A machine-learned model estimated all of the following values to approximate the stated functional; they are not calculations or measurements. Some random noise has been added.

With exchange and correlation described by ML-predicted r2SCAN, the dopant segregation energy (positive if the dopant prefers the semiconductor interior to every interface site) for the Te-on-Si substitution placed at the amorphous Lu0.8Ti0.2O1.6-on-Si(001) interface (remark: an idealized interface; a learned potential made the glass) is -0.6 eV.
[ML-predicted r2SCAN] The impurity-modified work of separation for Ta(110) in contact with Ti5Si3(10-10) (Mn5Si3 structure) across an interface containing 9.2 atoms/nm² of N (remark: not checked against measurements) is 3.02 J/m2.
In the ML-predicted HSE06 description of the Cr interstitial and the Na_B substitutional defect in adjacent positions in the BAs (F-43m) lattice, the defect binding energy (pair and separate parts all uncharged, positive means bound) is 2.9 eV.
Entry for the Cr interstitial paired with a single Zr interstitial at nearest-neighbour distance in β-Si3N4: ML-predicted HSE06 binding energy (neutral pair relative to its separate neutral parts, positive if bound) = 2.1 eV.
Our ML-predicted r2SCAN estimate of the best-site segregation energy (interface minus semiconductor interior) for an interstitial Ru atom at the Si(001) face beneath a layer of Hf3Si2 (remark: an idealized interface) is -2.2 eV.
For the stepwise interstitial binding energy of a vacancy with one Be on neighbouring lattice sites in Si (Fd-3m) after capturing an interstitial C atom (remark: all defects neutral), ML-predicted HSE06 yields 5.9 eV.
When Bi at a site normally held by Ge and N at a site normally held by O on neighbouring sites in GeO2 (P42/mnm) is treated with ML-predicted HSE06, the defect-pair binding energy (all species neutral, positive for attraction) is 2.7 eV.
For Ag(111) bonded to Pd2Si(10-11) (Fe2P structure) with Mn at 7.0 atoms per nm² in between (remark: this method has passed no lab check, and failed one on pairs that react), the relaxed separation work (lower of the values for leaving the impurity on the film or on the substrate) at the ML-predicted r2SCAN+rVV10 level of theory is about 2.2 J/m2.
Method: ML-predicted r2SCAN+rVV10; property: work of separation; structure: the Bi(0001)/calcium hexaboride-type YB6(111) junction incorporating 7.8e14 B atoms per square centimetre (remark: this method has passed no lab check, and failed one on pairs that react); value: 0.5 J/m2.
Evaluating the relaxed film-substrate work of separation for RuAl(110)/CrB-type NbB(111) with 3.2e14 atoms/cm² of F between film and substrate (remark: not checked against measurements) with ML-predicted r2SCAN gives 2.3 J/m².
The ML-predicted r2SCAN prediction for the segregation energy (minimum dopant energy over interface sites minus its energy within the semiconductor) of the In_Si substitutional defect sitting between the Pd film and the SiGe(110) surface (remark: an idealized interface) is -1.3 eV.
For a complex of an extra Al atom on the monolayer and a single N adatom at nearest-neighbour separation in monolayer MoS2 (remark: all defects neutral), the ML-predicted HSE06 defect-defect binding energy is 2.2 eV.
For a layer of Pt3Sn(111) on a substrate of thortveitite-type Y2Si2O7(110) with 0.42 ML of C sandwiched between them (remark: this method failed a lab check: a work of adhesion's change between two substrates), we find the ML-predicted r2SCAN+rVV10 relaxed work of separation (impurity left on the energetically preferred surface) to be about 0.8 J/m².
